# Neural-network predictions for known or invented materials

[ML-r2SCAN] AgTaZrF10 (C2/m), temperature: 300: average lattice thermal conductivity κL at room temperature without isotope scattering (Boltzmann transport equation, r2SCAN) = 0.71 W m-1 K-1
[ML-r2SCAN+rVV10] La4MnSe7 (Cm), temperature: 300: average lattice thermal conductivity κL at room temperature without isotope scattering (Boltzmann transport equation, r2SCAN) = 0.78 W m-1 K-1
[ML-r2SCAN+rVV10] Ag8Te3SeI16 (P-6m2), at a temperature of 300 K: isotopically pure κph = 0.265 W m-1 K-1
[ML-r2SCAN] Ba3Ga2N4 (Pnna), at 300 K: isotopically pure κph = 1.88 W m-1 K-1
[ML-r2SCAN+U] Mn3Sr4O10 (Cmce), at a temperature of 300 K: isotopically pure κph = 1.92 W m-1 K-1
[ML-r2SCAN] WNa2TeO7 (Ama2): average lattice thermal conductivity κL at room temperature without isotope scattering (Boltzmann transport equation, r2SCAN) = 1.74 W m-1 K-1
[ML-r2SCAN] YLi3S3 (R-3), at a temperature of 300 K: isotopically pure κph = 4.0 W m-1 K-1
[ML-r2SCAN] LaTlO2 (C2/c), at a temperature of 300 K: isotopically pure κph = 2.09 W m-1 K-1
[ML-r2SCAN+rVV10] ordered Mg0.8Zn0.2Te (P3m1): average lattice thermal conductivity κL at room temperature without isotope scattering (Boltzmann transport equation, r2SCAN) = 8.7 W m-1 K-1
[ML-r2SCAN] SnInTbO4 (Imma): average lattice thermal conductivity κL at room temperature without isotope scattering (Boltzmann transport equation, r2SCAN) = 5.7 W m-1 K-1
[ML-r2SCAN+rVV10] C4H4N6S2 (C2/c), temperature: 300: average lattice thermal conductivity κL at room temperature without isotope scattering (Boltzmann transport equation, r2SCAN) = 2.31 W m-1 K-1
[ML-r2SCAN+rVV10] Pb2As2Se6 (R-3), temperature: 300: average lattice thermal conductivity κL at room temperature without isotope scattering (Boltzmann transport equation, r2SCAN) = 0.65 W m-1 K-1